1. Hf2ScMnAl6Pd10 (R3m): ML-r²SCAN optical absorption per unit volume of a small spherical particle in water between 700 and 1350 nm 6.5 μm²/μm³
2. Sc3NAu4 (R-3m): ML-r²SCAN ε″ (interband, 1.5 eV) 13
3. Ce6Al7Co10Pd3 (P4/mmm): ML-r²SCAN ε″ (interband, 1.25 eV) 34
4. Ba2OF2 (I4/mmm): ML-r2SCAN+rVV10 estimated dE_g/d ln V -0.5 eV
5. Nb2S (Im-3m): ML-r2SCAN+rVV10 ε″ (interband, 0.75 eV) 57
6. BaCu2SnO (P4/mmm): ML-r2SCAN+rVV10 C12 51 GPa
7. Cs2Rb3Na2Ag8V5O20 (I222): ML-r2SCAN + spin-orbit coupling α (VB spin splitting) 0.062 eV Å
8. Ba4LuSbO8 (Cmmm): ML-r²SCAN estimated hydrostatic deformation potential of the lowest direct gap (dE/d ln V) -3.4 eV